Estimates from a network trained on simulations for possibly hypothetical materials:

Formula; Symmetry; Case; Method; Remark; Result
1L-WS2 in contact with Sc(0001); -; -; ML-r²SCAN+rVV10; -; unrelaxed work of separation W_sep 2.00 J/m²
Ta2O5(100) covered by Sb(0001); -; -; ML-r²SCAN+rVV10 with HSE06 band edges; -; Schottky barrier to the conduction band 0.59 eV
interface between Rh and CdZnTe2(110); -; -; ML-r2SCAN; -; specific interfacial energy 0.86 J/m²
KNb0.25Ta0.75O3–SrSnO3 heterointerface grown on Ba0.5Sr0.5Zr0.75Hf0.25O3(001); -; -; an ML model of a dielectric-dependent hybrid+SOC; this method failed a lab check; conduction band step from KTa0.75Nb0.25O3 to SrSnO3 0.11 eV
rhombohedral copper(I) thiocyanate; No. 160; interstitial H; ML-DD-RSH-CAM; further charges may be stable; E(0/-1) - E_VBM 2.05 eV
Tl impurity in Al at T = 550 K; -; -; ML-r2SCAN; -; ΔG_seg at grain boundaries -0.76 eV
K-Al-Si-Ca-O glass (cation ratio K:Al:Si:Ca = 40:31:19:10); -; -; ML-r²SCAN+rVV10; a learned potential made the glass; ρ 2.53 g/cc
monoclinic Dy3Co2Ge4; No. 12; -; ML-r2SCAN; -; ωp 2.16 eV
Li4TeS5; Imm2; (001) surface; ML-r2SCAN; -; surface energy per unit area 0.26 J/m²
Ga0.4375Al0.5625N–In0.25Al0.1875Ga0.5625N heterointerface grown on AlN(0001); -; -; ML-HSE06+SOC; this method failed a lab check; valence band step from In0.25Al0.1875Ga0.5625N to Al0.5625Ga0.4375N -0.69 eV
interface between ZrIr2 and InAs(110); -; -; ML-r2SCAN; -; specific interfacial energy 0.83 J/m²
Re3B on BeTe(001); -; -; ML-r²SCAN with HSE06 band edges; this method failed a lab check; Schottky barrier to the conduction band 2.07 eV